Estimates, from a fitted model

For each compound: ML-estimated volume per atom [Å³ per atom]; ML-estimated bulk modulus [gigapascals]; ML-estimated melting temperature T_m [K]
HgCs2S2O6, 19.6 25.5 789
MnBa2H4Se2O10 (P-1, no. 2), 13.1 40.9 913
CaPr2As2O10 (Fdd2, no. 43), 13.7 108 1593
LiBa3Be3B3F4O9, 12.0 75 1477
Fe1.7535Sc0.1525P0.0566O3, 10.4 197 1712
Ba0.92Mg0.08Fe2Se0.2S2.76, 22 44.4 1417
Tm3Rh3B2Ga, 16.1 140 1583
Co2CeB2C, 11.1 184 1856
YKTe2, 35 29.7 1583
K2CeI6, 44 11.9 805
Ho2SrTe4, 34 42.4 1712
ZnAl2F12, 11.4 41.0 687
RbBCuS3, 22 26.7 918
Fe2DyZnO8, 12.7 87 1201
Cs7CuAs4O14F, 21 32.7 1107
Pb3Mg11C8, 15.4 73 1325
SnH7C3Cl0.2N0.8O5F, 10.3 16.3 478
SmH4N4O7, 10.8 26.7 533
KLi3WO5, 11.9 61 1186
In3Cr2Eu9Sb11, 30 40.7 1317
Au10In6Nb2Fe13, 15.9 136 1250
PtCrP (Pnma, no. 62), 14.0 165 1423
C3H6As4Se3, 17.0 10.4 442
AlKBr4, 35 10.1 545